{"compound": "hexagonal Ru2B3(10-11) grown on cubic TaN(100), fit 2", "method": "ML-r2SCAN+rVV10", "remark": "this method failed a lab check", "work of separation [J m-2]": 3.53}
{"compound": "Au3Cu/β-Ga2O3(-201)", "method": "ML-r2SCAN with HSE06 band edges", "remark": "this method failed a lab check", "φ_Bn [eV]": 1.19}
{"compound": "trigonal Ba3NaMn9InS14", "space_group": "P31", "method": "ML-G0W0 with spin-orbit coupling", "predicted band gap E_g [eV]": 2.76}
{"compound": "Cs2RbOsO4", "space_group": "P1", "method": "ML-r²SCAN", "predicted band gap E_g [eV]": 0.58}
{"compound": "orthorhombic SrAgPO4", "space_group": "Cmcm", "system": "lanthanum on the strontium site (LaSr)", "method": "ML-HSE", "remark": "further charges may be stable", "ε(+1/0) − E_v [eV]": 3.69}
{"compound": "tetragonal ZrTiSi", "space_group": "P4/nmm", "system": "Ti_Zr–Zr_Ti double antisite, charge: 0", "method": "ML-r²SCAN", "antisite pair formation energy (nearby sites) [eV]": 0.83}
{"compound": "orthorhombic SrZn2(V2O7)F2", "space_group": "Pmmn", "method": "ML-HSE", "predicted band gap E_g [eV]": 4.58}
{"compound": "orthorhombic Li9MgTeAs3", "space_group": "Cmcm", "method": "ML-r2SCAN+rVV10", "remark": "without LO-TO splitting", "highest-frequency Γ mode without LO–TO splitting [1/cm]": 448}
{"compound": "silicon tin oxynitride glass (Sn/(Si+Sn) = 0.08, N/(N+O) = 0.07)", "method": "ML-r2SCAN+rVV10", "remark": "a learned potential made the glass", "mass per unit volume [g/cc]": 2.59}
{"compound": "film of RuAl(110) on Sc2Si2O7(110)", "method": "ML-r2SCAN+rVV10 with HSE06 band edges", "φ_Bn [eV]": 1.99}
{"compound": "triclinic Si28H18N6", "space_group": "P-1", "method": "ML-r2SCAN+rVV10", "ΔH_f [eV per atom]": -0.14}
{"compound": "amorphous Zr72Ta28", "method": "ML-r²SCAN", "remark": "a learned potential made the glass", "formation energy E_f [eV per atom]": 0.18}
{"compound": "tetragonal TaPd9Bi2", "space_group": "P4/mmm", "system": "neutral tantalum vacancy (VTa), tantalum chemical potential at its upper limit", "method": "ML-r²SCAN", "formation energy [eV]": 1.26}
{"compound": "Te0.71Se0.17As0.12 glass", "method": "ML-r2SCAN+rVV10", "remark": "a learned potential made the glass", "mass per unit volume [g/cc]": 5.44}
{"compound": "orthorhombic Mn2AlV2Si3Ge3", "space_group": "Cmce", "method": "ML-r²SCAN", "predicted band gap E_g [eV]": 0.00}
{"compound": "trigonal Na3Pa3Al2O12", "space_group": "P3c1", "method": "ML-r²SCAN", "rigidity modulus [GPa]": 59}
{"compound": "monoclinic Rb4Ti4Tl6PO6F19", "space_group": "P21/c", "method": "ML-r²SCAN", "predicted band gap E_g [eV]": 3.04}
{"compound": "rhombohedral CaMn2SnO6", "space_group": "R3", "method": "ML-HSE06, on the structure from r2SCAN", "high-frequency dielectric constant": 6.04}
{"compound": "a-Al2O3 covered by Ir3Ga", "method": "ML-r²SCAN", "remark": "a learned potential made the glass; this method failed a lab check", "effective gate work function φ_m,eff [eV]": 4.64}
{"compound": "CaMnAsH", "space_group": "P4/nmm", "system": "(102) surface", "method": "ML-r²SCAN", "VBM depth below vacuum [eV]": 3.79}
{"compound": "Sc2GeSe", "space_group": "Immm", "system": "(001) surface", "method": "ML-r²SCAN", "electron work function [eV]": 3.93}
{"compound": "monolayer GaTe on RuO2(110)", "method": "ML-r2SCAN+rVV10", "unrelaxed interfacial cleavage energy [J m-2]": 0.40}
{"compound": "La6Sb8Pt3Rh3", "space_group": "P-3m1", "system": "Sb migration by the vacancy mechanism, path: the easiest", "method": "ML-r2SCAN+rVV10 on a learned potential's paths", "diffusion barrier [eV]": 1.24}
{"compound": "Fm-3m HfC(100) on Pm-3m MgAg(110)", "method": "ML-r2SCAN+rVV10", "remark": "this method failed a lab check", "work of separation [J m-2]": 1.72}